Rough figures, taken from calculations and perturbed at random.

Here the pairing energy (Al_{Hf}^{-} + N_{O}^{2+} -> (Al_{Hf}–N_{O})^{+}, positive if bound) for Al on Hf's site next to N on O's site in HfZrO4 (Pc, an ordered alloy) is given by approximate PBE0 as about 1.94 eV.
The short answer is that the approximate DFT-r2SCAN pairing energy (Hf_{Si}^{0} + O_{i}^{+} -> (Hf_{Si}–O_{i})^{+}, positive if bound) for a Hf–O defect pair (Hf_{Si}–O_{i}) in α-quartz silica (P3_221, trigonal) (remark: Hf_Si–O_i(+1) is lower with its parts further apart) is about -0.09 eV.
With exchange and correlation described by approximate DFT-r2SCAN, the pairing energy (Ga_{Zn}^{+} + Va_{Zn}^{2-} -> (Ga_{Zn}–Va_{Zn})^{-}, positive if bound) for a Ga–vacancy defect pair (Ga_{Zn}–Va_{Zn}) in zinc oxide is about 1.53 eV.
We report the approximate DFT-HSE06 pairing energy (EF at midgap, positive if bound) for Ga on Al's site next to interstitial H in alpha-Al2O3 (R-3c) as about 0.43 eV.
At the approximate DFT-r2SCAN level, the pairing energy (Zn_{Ga}^{-} + Zn_{Ga}^{-} -> (Zn_{Ga}–Zn_{Ga})^{2-}, positive if bound) for Zn on Ga's site next to Zn on Ga's site in zinc-blende GaAs (F-43m) is about -0.3 eV.
Based on approximate DFT-r2SCAN, the pairing energy (Al_{Si}^{-} + Fe_{i}^{+} -> (Al_{Si}–Fe_{i})^{0}, positive if bound) for an Al–Fe defect pair (Al_{Si}–Fe_{i}) in silicon is estimated at 0.70 eV.
The approximate DFT-HSE06 pairing energy (EF at midgap, positive if bound) for an Y–Y defect pair (Y_{Hf}–Y_{Hf}) in monoclinic ordered Hf0.5Zr0.5O2 (Pc, monoclinic, alloy with ordered site occupancy) is -0.08 eV.
At the approximate DFT-r2SCAN level, the pairing energy (H_{i}^{+} + O_{i}^{0} -> (H_{i}–O_{i})^{+}, positive if bound) for a H–O defect pair (H_{i}–O_{i}) in α-quartz silica (P3_221, trigonal) is about 0.56 eV.
We consider N on Te's site next to P on Te's site in ZnTe (F-43m), for which the approximate DFT-HSE06 pairing energy (EF at the CBM, positive if bound) is -0.5 eV.
The predicted pairing energy (C_{O}^{5+} + F_{i}^{-} -> (C_{O}–F_{i})^{4+}, positive if bound) for a C–F defect pair (C_{O}–F_{i}) in monoclinic hafnium oxide (remark: C_O–F_i(+4) can rearrange into a lower defect; C_O–F_i can rearrange into a lower defect; F_i can rearrange into a lower defect), using approximate DFT-r2SCAN, is 2.87 eV.
With exchange and correlation described by approximate PBE0, the pairing energy (B_{Be}^{+} + Va_{Be}^{-} -> (B_{Be}–Va_{Be})^{0}, positive if bound) for a B–vacancy defect pair (B_{Be}–Va_{Be}) in α-beryllium oxide is about 1.26 eV.
Estimated pairing energy (Zr_{Sc}^{-} + H_{i}^{-} -> (Zr_{Sc}–H_{i})^{2-}, positive if bound) for a Zr–H defect pair (Zr_{Sc}–H_{i}) in cubic scandium oxide (approximate DFT-r2SCAN): about -0.81 eV.
At the approximate DFT-HSE06 level, the pairing energy (EF at midgap, positive if bound) for B on N's site next to C on N's site in h-BN (P63/mmc) is 0.7 eV.
Our approximate DFT-HSE06 estimate of the pairing energy (P_{Si}^{+} + O_{i}^{2-} -> (P_{Si}–O_{i})^{-}, positive if bound) for a P–O defect pair (P_{Si}–O_{i}) in alpha-quartz silica (P3_221, trigonal) is about 3.04 eV.
Modelling an O–vacancy defect pair (O_{F}–Va_{Ca}) in cubic calcium fluoride (remark: O_F–v_Ca(-3) may not be converged; O_F–v_Ca can rearrange into a lower defect) with approximate DFT-HSE06, one finds that the pairing energy (O_{F}^{-} + Va_{Ca}^{2-} -> (O_{F}–Va_{Ca})^{3-}, positive if bound) is -2.07 eV.
Going by approximate DFT-HSE06, the pairing energy (EF at the CBM, positive if bound) for a La–Cu defect pair (La_{Hf}–Cu_{i}) in monoclinic hafnium oxide (P2_1/c, monoclinic) should be -0.01 eV.
For a Si–H defect pair (Si_{Ge}–H_{i}) in quartz-type germanium dioxide (remark: the host may rearrange around Si_Ge–H_i(-1); the host may rearrange around H_i(-1)), the pairing energy (Si_{Ge}^{0} + H_{i}^{-} -> (Si_{Ge}–H_{i})^{-}, positive if bound) expected from approximate DFT-HSE06 is 0.54 eV.
The pairing energy (O_{i}^{0} + O_{i}^{0} -> (O_{i}–O_{i})^{0}, positive if bound) obtained with approximate DFT-HSE06 for an O–O defect pair (O_{i}–O_{i}) in 4H-silicon carbide (P6_3mc, hexagonal) is about 1.29 eV.
